Surrogate-model predictions

| Crystal | Theory | Remark | Interface separation energy [J/m^2] |
|---|---|---|---|
| Ni (111) on top of TiO₂ (001) (brookite structure) | surrogate r²SCAN+rVV10 | this method failed a lab check: a work of adhesion's change between two substrates | 1.4 |